Estimated by a model fitted to DFT

We ran estimated HSE06 on the complex formed by a substitutional tin impurity at the hafnium site and a substitutional sodium impurity at the hafnium site in baddeleyite-type HfO2 and found that its binding energy (neutral pair from neutral constituents, isolated defects minus complex) is 0.31 eV.

We ran ML-HSE06 on the complex formed by an interstitial manganese atom and a substitutional sodium impurity at the strontium site in antiferrodistortive TiSrO3 and found that its binding energy (neutral pair from neutral constituents, isolated defects minus complex) is 2.62 eV.

We ran ML-r²SCAN on phosphorus hopping between interstitial positions in rock-salt MgO (Fm-3m) (1+ charge state) and found that its migration barrier is 1.11 eV.

When the complex formed by an interstitial oxygen atom and an interstitial beryllium atom in wurtzite GaN (P63mc) is calculated with ML-HSE06 (remark: shallow levels aren't counted), the trap level Et − Ev (+2/0) is 1.61 eV.

We ran ML-predicted HSE06 on the complex formed by an interstitial oxygen atom and substitutional germanium in C (Fd-3m) (remark: shallow levels aren't counted) and found that its trap level Et − Ev (+1/0) is 0.24 eV.

When the complex formed by an oxygen-site vacancy and a substitutional carbon impurity at the aluminum site in theta-Al2O3 (C2/m) is calculated with ML-estimated HSE06, the binding energy (neutral pair from neutral constituents, isolated defects minus complex) is 1.73 eV.

When Be on Ge's site next to a vacancy of O in rutile GeO2 (P42/mnm) is calculated with ML-estimated HSE06, the binding energy (Be_Ge⁻¹ + V_O⁺² -> (Be_Ge-V_O)⁺¹, isolated defects minus complex) is 2 eV.

We ran surrogate HSE06 on the complex formed by a substitutional phosphorus impurity at the oxygen site and a substitutional nitrogen impurity at the oxygen site in baddeleyite (ZrO2) (remark: shallow levels aren't counted) and found that its trap level Et − Ev (+8/+6) is 0.6 eV.